Surrogate-model predictions (not first-principles results):

| compound | symmetry | system | functional | lattice thermal conductivity κL for 100 nm grains [W m⁻¹ K⁻¹] |
|---|---|---|---|---|
| trigonal K4Pu5O12 (potassium plutonium oxide) | P-3m1 | evaluated at temperature T = 300 K | ML-r2SCAN | 2.29 |
| trigonal Cr2 O12 Pd1 Ru1 Te2 | P-3 | evaluated at temperature T = 300 K | ML-r2SCAN+U | 7.9 |
| orthorhombic Ni2NbO5 (nickel niobium oxide) | Pbca | evaluated at temperature T = 300 K | ML-r2SCAN+U | 3.36 |
| orthorhombic Ca2Sc2O5 (calcium scandium oxide) | Pnma | evaluated at temperature T = 300 K | ML-r2SCAN | 3.01 |
| trigonal Ba1 O8 Sn1 V2 | P-3 | evaluated at temperature T = 300 K | ML-r2SCAN | 1.09 |
| monoclinic KCu3Te2 (potassium copper telluride) | C2/m | evaluated at temperature T = 300 K | ML-r2SCAN | 0.58 |
| monoclinic F5 O1 S3 | C2/m | evaluated at temperature T = 300 K | ML-r2SCAN+U | 1.08 |
| monoclinic NaAgCdSe2 (sodium silver cadmium selenide) | P2/m | evaluated at temperature T = 300 K | ML-r2SCAN+rVV10 | 0.57 |